Properties predicted by machine learning (not calculations)

Heusler Fe2TiSi, (110) facet
functional: ML-BEEF-vdW, on RPBE's structures
adsorption energy of H by BEEF-vdW: -0.93 eV

Hf2GeN [Cmcm], (150) surface
functional: ML-RPBE
adsorption energy of O by RPBE: -1.70 eV

Y2Sc4AgPb [#12], (001) facet
functional: an ML model of the study of adsorption in HSE06+D4 (starting from r²SCAN's structures)
adsorption energy of H by HSE06+D4: -1.32 eV

PbSe [#194], (10-10) facet
functional: ML-r²SCAN
adsorption energy of NH2 by r2SCAN: 0.97 eV